{"formula": "Mg₈TeSe₇", "sg": "F4̄3m", "case": "Te–Mg antisite pair, charge: 0", "xc": "ML-r2SCAN", "swap energy ΔE_swap for two nearby atoms [eV]": 5.79}
{"formula": "K₄Mg₉Nb₃N₉F₅", "sg": "R3m", "xc": "ML-HSE06", "predicted energy gap [eV]": 0.00}
{"formula": "Re₄As₆Te₃", "sg": "R3m", "xc": "ML-HSE06", "predicted energy gap [eV]": 0.73}
{"formula": "Cu3Mo2O9", "sg": "Pbcn", "xc": "ML-r²SCAN+U", "high-frequency relative permittivity": 4.10}
{"formula": "Na₂K₂TiS₄", "sg": "P4₂/mcm", "xc": "ML-r²SCAN+rVV10", "incompressibility [GPa]": 26.5}
{"formula": "Ca₂La₁₄Ag₈Ir₃", "sg": "P6₃/m", "xc": "ML-r2SCAN", "incompressibility [GPa]": 41.1}
{"formula": "amorphous Zn₁₉.₃Sn₁₅.₈W₃.₅O₆₁.₄", "xc": "ML-r²SCAN with HSE06's shift", "remark": "a learned potential made the glass; this method failed a lab check", "predicted E_Tauc [eV]": 2.85}
{"formula": "Fd-3m Si(110) on P-6m2 ZrTe(10-10)", "xc": "ML-r²SCAN+rVV10", "remark": "this method failed a lab check", "work of separation per unit area [J/m^2]": 0.93}
{"formula": "ZnTe/In₀.₁₈₇₅Al₀.₈₁₂₅As₀.₂₅Sb₀.₇₅ heterostructure, (001) orientation, at the in-plane lattice constant of ZnSe₀.₁₈₇₅Te₀.₈₁₂₅", "xc": "ML-HSE06 + SOC", "remark": "this method failed a lab check", "conduction band offset (second layer relative to the first layer) [eV]": -0.27}
{"formula": "Co₄Pd₃", "sg": "Immm", "case": "(103) slab", "xc": "ML-r²SCAN+rVV10", "workfunction [eV]": 4.79}
{"formula": "VCo₂Ni₆Ge₂", "sg": "P4mm", "xc": "ML-PBEsol", "modulus of elasticity in shear [GPa]": 86}
{"formula": "Zn4SiS6", "sg": "Cc", "xc": "ML-r2SCAN", "effective mass of holes [mₑ]": 1.20}
{"formula": "HfO₂(111̄) (P2₁/c) covered by Ti₃O(0001) (P3̄1c)", "xc": "ML-r²SCAN+rVV10 with HSE06 band edges", "remark": "this method failed a lab check", "ΦBn [eV]": 1.18}
{"formula": "RbAgTe", "sg": "P4/nmm", "case": "neutral vacant tellurium site, Te-rich", "xc": "ML-r²SCAN+rVV10", "formation energy [eV]": 2.59}
{"formula": "C₁₂H₁₂Br₂CdSb₂O₂", "sg": "P1̄", "xc": "ML-r²SCAN and r²SCAN+rVV10", "high-frequency relative permittivity": 3.47}
{"formula": "amorphous La₂₉.₆Y₅Ta₃.₈O₆₁.₅", "xc": "ML-r2SCAN", "remark": "a learned potential made the glass", "predicted Eg (with band tails) [eV]": 3.83}
{"formula": "Ni(111) on BAs(110) (zinc blende structure)", "xc": "ML-r²SCAN+rVV10 with HSE06 band edges", "ΦBn [eV]": 1.48}
{"formula": "Sr₄Pd₅P₅", "sg": "Cmcm", "case": "(001) slab", "xc": "ML-r2SCAN", "γ_surf [J/m^2]": 0.94}
{"formula": "Zn₂V₂O₇(110) (C2/m)/4H SiC(112̄0) junction", "xc": "ML-r²SCAN+rVV10 with HSE06 band edges", "valence band offset (film relative to the substrate) [eV]": -1.88}
{"formula": "amorphous Si₃₀.₉Zr₇.₃O₃₂.₈N₂₉.₁", "xc": "ML-r2SCAN", "remark": "a learned potential made the glass", "ε(0)": 8.8}
{"formula": "Al₀.₁₂₅Ga₀.₈₇₅As₀.₇₅P₀.₂₅/InAlP (18.75% In) heterostructure, (001) orientation, at the in-plane lattice constant of Zn₀.₅₆₂₅Cd₀.₄₃₇₅S", "xc": "ML-HSE06 + SOC", "remark": "this method failed a lab check", "valence band offset (first layer relative to the second layer) [eV]": 0.75}
{"formula": "Zr₄TiIn₅", "sg": "P4/mmm", "xc": "ML-r2SCAN", "plasma frequency ωp [eV]": 4.09}
{"formula": "LiLuS₂", "sg": "R3̄m", "case": "bismuth replacing lithium", "xc": "an ML model of the study of a defect (r²SCAN+rVV10, against HSE06's band edges)", "remark": "further charges may be stable", "mid-gap defect formation energy in the most favourable chemical-potential limit [eV]": 0.19}
{"formula": "Mg₂FeAsO₆", "sg": "R3", "case": "at 300 K", "xc": "ML-r²SCAN+U", "κL (isotopically pure) [W m⁻¹ K⁻¹]": 12.1}